Estimates, from a fitted model

Table. ML-estimated bandgap [eV].
CaB₂S₃.₉Se₀.₁: 3.42
AgGaGeS₀.₀₄Se₃.₉₆: 2.01
Na₂Se₀.₉Te₀.₁: 2.12
Sm₀.₆₁Tm₀.₃₉PO₄: 7.73
Tb₀.₉₉Nd₀.₀₁SbO₄: 4.12
Br₅CEr₂La: 1.09
TmCdPS: 1.96
KTbCdTe₃: 1.76
Rb2Gd4Ag0.04Cu3.96S9: 1.98
Zn₁.₆₈Cd₁.₃₂P₂: 1.02
PtZr₂Se₆: 0.83
K₃Ga₃Ge₇S₁₈Se₂: 3.04
tetragonal HoGaO₄ (space group I4₁/a): 4.91
monoclinic Tl₂Te₀.₂₅Se₀.₇₅I₆ (space group P2₁/c): 1.35
NaH₂PO₃: 7.90
Na2In2GeTe6 (space group Cc): 1.45
Fe0.97Ca0.03CuO2: 1.31
BaCe2Zn0.6Cd0.4S5: 2.41
Sr₁.₉₅Ba₀.₀₅GaNbO₆: 3.77
Zn₀.₇₄Hg₀.₂₆Te: 1.26
AgIn₀.₈₈Sn₀.₁₂O₂: 2.97
K₂InBiP₄S₁₀: 2.24
Ti0.95V0.05O1.97: 3.13
In₂Se₁₁SiSr₆: 2.45
SrZn₀.₉₇Cu₀.₀₃As₂O₇: 4.06
RbBaAs: 1.05
Co0.97Fe0.99Cr0.99O4: 1.81
SrRb₂As₂S₆: 2.46
tetragonal BeCdSn₂As₃.₆Sb₀.₄ (space group I-42m): 0.59
AgBiS1.45Se0.55 (space group Fm-3m): 0.77
Ba2Sc2CoMoO9: 1.90
NaGaF₄: 8.59